Output of a DFT surrogate for materials that may not exist (not simulated directly)

We ran ML-HSE on Ba2YLaO5 (space group P21/c) and found that its electronic polarizability is 18.6 Å³ per formula unit. We ran ML-HSE on Cd1 O6 S2 Sr1 (space group Cm) and found that its electronic polarizability is 13.3 Å³ per formula unit.